FeMgO2 (Fddd) | ML-DFT (r2SCAN) (remark: without LO-TO splitting) | ω_max(Γ): 551 cm⁻¹
Sn3Te4 (C2/m) | ML-DFT (r2SCAN) (remark: without LO-TO splitting) | ω_max(Γ): 153 cm⁻¹
Sc2SeSnTe3 (R3m) | ML-r2SCAN+rVV10 (remark: without LO-TO splitting) | ω_max(Γ): 248 cm⁻¹
HgMg2S6Zn3 (Cm) | ML-DFT (r2SCAN) (remark: without LO-TO splitting) | ω_max(Γ): 367 cm⁻¹
RaCl2·H2O (Pnma) | ML-DFT (r2SCAN) (remark: without LO-TO splitting) | ω_max(Γ): 3775 cm⁻¹
AgLa3S7Sn (P6_3) | ML-DFT (r2SCAN) (remark: without LO-TO splitting) | ω_max(Γ): 383 cm⁻¹
CsRbLu4Cl2O13 (P-42m) | ML-DFT (r2SCAN) (remark: without LO-TO splitting) | ω_max(Γ): 989 cm⁻¹
Fe3Rb4Se8Y (Pbam) | ML-r2SCAN+rVV10 (remark: without LO-TO splitting) | ω_max(Γ): 301 cm⁻¹